Values estimated by a neural network for materials that may not exist

Crystal  Method  Result
film of Sr2NBr(0001) on GaAs(100), fit 2  ML-r2SCAN+rVV10 with HSE06 band edges  barrier height for electrons going from GaAs to Sr2NBr 0.79 eV
film of WS2(0001) on PbI2(0001) [4H polytype]  ML-r2SCAN+rVV10 with HSE06 band edges  barrier height for electrons going from PbI2 to WS2 0.40 eV
film of SrS(100) on Si(110)  ML-r2SCAN+rVV10 with HSE06 band edges  barrier height for electrons going from Si to SrS 0.29 eV
film of FeAs2(010) on ScAl3N4(010) [wurtzite (11-20)]  ML-r2SCAN+rVV10 with HSE06 band edges  barrier height for electrons going from ScAl3N4 to FeAs2 -1.93 eV
film of KNO3(11-20) on In2Ge2O7(110)  ML-r2SCAN+rVV10 with HSE06 band edges  barrier height for electrons going from In2Ge2O7 to KNO3 1.06 eV
film of ZnO(10-10) on MoO3(100)  ML-r2SCAN+rVV10 with HSE06 band edges  barrier height for electrons going from MoO3 to ZnO 1.35 eV
film of LiZnN(110) on Ta2O5(100)  ML-r2SCAN+rVV10 with HSE06 band edges  barrier height for electrons going from Ta2O5 to LiZnN -0.09 eV
film of Bi2O2S(021) on ZnO2H2(001)  ML-r2SCAN+rVV10 with HSE06 band edges  barrier height for electrons going from ZnO2H2 to Bi2O2S -1.96 eV